Estimates for ideal, clean interfaces

formula  functional  remark  result
Zn (0001)/γ-LiAlO2-type LiAlO₂ (100)  surrogate r²SCAN+rVV10  this method failed a lab check: a work of adhesion's change between two substrates  interfacial cleavage energy 0.42 J m⁻²
Ni(111) on IrO2(101) (rutile structure)  surrogate r²SCAN+rVV10  this method has passed no lab check, and failed one on pairs that react  interfacial cleavage energy 3.09 J m⁻²
Ta₅Ge₃ (110) grown on Nb₂C (100)  surrogate r²SCAN+rVV10  -  work of separation (WoS) 4.67 J m⁻²
Ac (111) grown on NiSi₂ (111)  surrogate r²SCAN+rVV10  -  work of separation (WoS) 3.06 J m⁻²
MgI₂ (0001) grown on BaCu₂Se₂ (100)  surrogate r²SCAN+rVV10  -  work of separation (WoS) 0.31 J m⁻²
TiW (100) [bcc (100)] grown on LuNbO₄ (110)  surrogate r²SCAN+rVV10  this method failed a lab check: work of separation  work of separation (WoS) 1.77 J m⁻²
MnAl (001) grown on MgCu₂ (110)  surrogate r²SCAN+rVV10  -  work of separation (WoS) 3.05 J m⁻²
CdSnAs₂ (110) grown on Si₂CN₄ (100)  surrogate r²SCAN+rVV10  -  work of separation (WoS) 0.81 J m⁻²
hexagonal Co (0001) grown on ZrSe₃ (001)  surrogate r²SCAN+rVV10  this method failed a lab check: work of separation  work of separation (WoS) 1.41 J m⁻²
Fm-3m Pt(111) on I4/mmm Hf3Te2(001)  surrogate r²SCAN+rVV10  -  work of separation (WoS) 1.35 J m⁻²
VIr₃ (100) grown on CuRhO₂ (011̄2)  surrogate r²SCAN+rVV10  this method failed a lab check: work of separation  work of separation (WoS) 3.77 J m⁻²
MgAu (100) grown on MgCN₂ (011̄2)  surrogate r²SCAN+rVV10  this method failed a lab check: work of separation  work of separation (WoS) 0.92 J m⁻²
NbGa₃ (101) grown on tetragonal MoO₂ (001)  surrogate r²SCAN+rVV10  -  work of separation (WoS) 1.72 J m⁻²
LuRh₂ (110) grown on HfMo₂ (110)  surrogate r²SCAN+rVV10  -  work of separation (WoS) 5.71 J m⁻²
P63/mmc Ru(10-10) on R-3m Sr2NI(11-20)  surrogate r²SCAN+rVV10  this method failed a lab check: work of separation  work of separation (WoS) 1.67 J m⁻²
TiRu (110) grown on SrSe (100)  surrogate r²SCAN+rVV10  this method failed a lab check: work of separation  work of separation (WoS) 1.46 J m⁻²
Ca₃WO₆ (001) grown on RuS₂ (100)  surrogate r²SCAN+rVV10  -  work of separation (WoS) 1.13 J m⁻²
SrF₂ (110) grown on BaPbO₃ (001)  surrogate r²SCAN+rVV10  -  work of separation (WoS) 0.82 J m⁻²
Ti (101̄0) grown on Ba₂ZrO₄ (001)  surrogate r²SCAN+rVV10  this method failed a lab check: work of separation  work of separation (WoS) 1.85 J m⁻²
Zr₃Te (110) grown on TmAu (110)  surrogate r²SCAN+rVV10  -  work of separation (WoS) 2.78 J m⁻²
Ca (001)/TiSi₂ (111) (C54 type)  surrogate r²SCAN+rVV10  this method has passed no lab check, and failed one on pairs that react  interfacial cleavage energy 1.99 J m⁻²
IrGe (001) grown on RbBr (100)  surrogate r²SCAN+rVV10  this method failed a lab check: work of separation  work of separation (WoS) 0.37 J m⁻²
Pnma CaTiO3(010) on P2/c Lu2WO6(100)  surrogate r²SCAN+rVV10  -  work of separation (WoS) 1.4 J m⁻²
ThP (100) grown on Nb (100)  surrogate r²SCAN+rVV10  -  work of separation (WoS) 2.6 J m⁻²